* PbSnO3/K0.5Ag0.5NbO3 on KTaO3(001): an ML model of a dielectric-dependent hybrid+SOC (remark: this method failed a lab check) conduction band step from PbSnO₃ to K₀.₅Ag₀.₅NbO₃ -0.61 eV
* β-Ga₀.₇₅Al₁.₂₅O₃/β-Ga₁.₂₅Al₀.₇₅O₃ heterojunction on β-Al₀.₂₅Ga₁.₇₅O₃(2̄01): an ML model of a dielectric-dependent hybrid+SOC (remark: this method failed a lab check) conduction band step from β-Al₁.₂₅Ga₀.₇₅O₃ to β-Al₀.₇₅Ga₁.₂₅O₃ -0.46 eV
* LaScO3/Ca0.5Pb0.5HfO3 on PbSnO3(001): an ML model of a dielectric-dependent hybrid+SOC (remark: this method failed a lab check) conduction band step from LaScO₃ to Ca₀.₅Pb₀.₅HfO₃ -0.80 eV
* CaTi₀.₅Sn₀.₅O₃/CaSnO₃ heterojunction on LSAT(001): an ML model of a dielectric-dependent hybrid+SOC (remark: this method failed a lab check) conduction band step from CaSn₀.₅Ti₀.₅O₃ to CaSnO₃ -0.43 eV
* β-Al₀.₅In₀.₂₅Ga₁.₂₅O₃/β-Al₁.₂₅In₀.₅Ga₀.₂₅O₃ heterojunction on β-Al₁.₂₅In₀.₂₅Ga₀.₅O₃(2̄01): an ML model of a dielectric-dependent hybrid+SOC (remark: this method failed a lab check) conduction band step from β-Al₀.₅In₀.₂₅Ga₁.₂₅O₃ to β-Al₁.₂₅In₀.₅Ga₀.₂₅O₃ 0.34 eV
* β-In₀.₅Al₁.₅O₃/β-Ga₀.₇₅Al₁.₂₅O₃ heterojunction on β-Al₀.₇₅Ga₁.₂₅O₃(010): an ML model of a dielectric-dependent hybrid+SOC (remark: this method failed a lab check) conduction band step from β-Al₁.₅In₀.₅O₃ to β-Al₁.₂₅Ga₀.₇₅O₃ 0.60 eV
* PbTi₀.₇₅Zr₀.₂₅O₃/CaHfO₃ heterojunction on YScO₃(001): an ML model of a dielectric-dependent hybrid+SOC (remark: this method failed a lab check) conduction band step from PbZr₀.₂₅Ti₀.₇₅O₃ to CaHfO₃ 2.93 eV
* BiSc₀.₂₅Al₀.₇₅O₃/LaAlO₃ heterojunction on NdGaO₃(001): an ML model of a dielectric-dependent hybrid+SOC (remark: this method failed a lab check) conduction band step from BiAl₀.₇₅Sc₀.₂₅O₃ to LaAlO₃ 1.54 eV
* K0.5Na0.5NbO3/PbZr0.25Sn0.75O3 on La0.5Y0.5ScO3(001): an ML model of a dielectric-dependent hybrid+SOC (remark: this method failed a lab check) conduction band step from K₀.₅Na₀.₅NbO₃ to PbZr₀.₂₅Sn₀.₇₅O₃ 0.91 eV
* β-AlGaO3/β-Al0.75Ga1.25O3 on β-Al1.5Ga0.5O3(−201): an ML model of a dielectric-dependent hybrid+SOC (remark: this method failed a lab check) conduction band step from β-AlGaO₃ to β-Al₀.₇₅Ga₁.₂₅O₃ -0.28 eV
* KSb₀.₅Ta₀.₅O₃/CaZrO₃ heterojunction on LaAl₀.₂₅In₀.₇₅O₃(001): an ML model of a dielectric-dependent hybrid+SOC (remark: this method failed a lab check) conduction band step from KTa₀.₅Sb₀.₅O₃ to CaZrO₃ 1.46 eV
* PbTiO3/AgTaO3 on LaAlO3(001): an ML model of a dielectric-dependent hybrid+SOC (remark: this method failed a lab check) conduction band step from PbTiO₃ to AgTaO₃ 0.30 eV
* Sr₀.₅Ba₀.₅ZrO₃/NaSbO₃ heterojunction on NdScO₃(001): an ML model of a dielectric-dependent hybrid+SOC (remark: this method failed a lab check) conduction band step from Ba₀.₅Sr₀.₅ZrO₃ to NaSbO₃ -2.88 eV
* Bi₀.₅Y₀.₅ScO₃/Ba₀.₅Ca₀.₅Sn₀.₇₅Ti₀.₂₅O₃ heterojunction on K₀.₅Ag₀.₅NbO₃(001): an ML model of a dielectric-dependent hybrid+SOC (remark: this method failed a lab check) conduction band step from Y₀.₅Bi₀.₅ScO₃ to Ba₀.₅Ca₀.₅Sn₀.₇₅Ti₀.₂₅O₃ -0.63 eV
* KNbO3/BiGaO3 on KNbO3(001): an ML model of a dielectric-dependent hybrid+SOC (remark: this method failed a lab check) conduction band step from KNbO₃ to BiGaO₃ 0.94 eV
* β-Al1.25Ga0.75O3/β-Al1.25In0.5Ga0.25O3 on β-AlIn0.25Ga0.75O3(001): an ML model of a dielectric-dependent hybrid+SOC (remark: this method failed a lab check) conduction band step from β-Al₁.₂₅Ga₀.₇₅O₃ to β-Al₁.₂₅In₀.₅Ga₀.₂₅O₃ -0.68 eV
* NaNb₀.₇₅Ta₀.₂₅O₃/LaSc₀.₅Al₀.₅O₃ heterojunction on SrTiO₃(001): an ML model of a dielectric-dependent hybrid+SOC (remark: this method failed a lab check) conduction band step from NaTa₀.₂₅Nb₀.₇₅O₃ to LaAl₀.₅Sc₀.₅O₃ 2.90 eV
* K₀.₅Na₀.₅Nb₀.₅Sb₀.₅O₃/SrGeO₃ heterojunction on K₀.₅Na₀.₅Ta₀.₅Nb₀.₅O₃(001): an ML model of a dielectric-dependent hybrid+SOC (remark: this method failed a lab check) conduction band step from K₀.₅Na₀.₅Nb₀.₅Sb₀.₅O₃ to SrGeO₃ -2.05 eV
* Sr0.5Ca0.5TiO3/CaSnO3 on SrTiO3(001): an ML model of a dielectric-dependent hybrid+SOC (remark: this method failed a lab check) conduction band step from Sr₀.₅Ca₀.₅TiO₃ to CaSnO₃ 0.56 eV
* Pb₀.₅Ba₀.₅ZrO₃/BaSn₀.₅Hf₀.₅O₃ heterojunction on Ba₀.₅Pb₀.₅Hf₀.₅Ti₀.₅O₃(001): an ML model of a dielectric-dependent hybrid+SOC (remark: this method failed a lab check) conduction band step from Ba₀.₅Pb₀.₅ZrO₃ to BaHf₀.₅Sn₀.₅O₃ 1.69 eV
* β-Ga₁.₅In₀.₅O₃/β-Ga₁.₇₅In₀.₂₅O₃ heterojunction on β-Al₀.₇₅In₀.₂₅GaO₃(010): an ML model of a dielectric-dependent hybrid+SOC (remark: this method failed a lab check) conduction band step from β-In₀.₅Ga₁.₅O₃ to β-In₀.₂₅Ga₁.₇₅O₃ 0.26 eV
* LaScO₃/KSb₀.₅Nb₀.₅O₃ heterojunction on KTa₀.₅Nb₀.₅O₃(001): an ML model of a dielectric-dependent hybrid+SOC (remark: this method failed a lab check) conduction band step from LaScO₃ to KNb₀.₅Sb₀.₅O₃ -2.06 eV
* PbTiO₃/KNb₀.₅Ta₀.₅O₃ heterojunction on SrTiO₃(001): an ML model of a dielectric-dependent hybrid+SOC (remark: this method failed a lab check) conduction band step from PbTiO₃ to KTa₀.₅Nb₀.₅O₃ -0.25 eV
* β-Al₀.₅In₀.₂₅Ga₁.₂₅O₃/β-Al₁.₅In₀.₂₅Ga₀.₂₅O₃ heterojunction on β-Al₀.₂₅Ga₁.₇₅O₃(010): an ML model of a dielectric-dependent hybrid+SOC (remark: this method failed a lab check) conduction band step from β-Al₀.₅In₀.₂₅Ga₁.₂₅O₃ to β-Al₁.₅In₀.₂₅Ga₀.₂₅O₃ 0.76 eV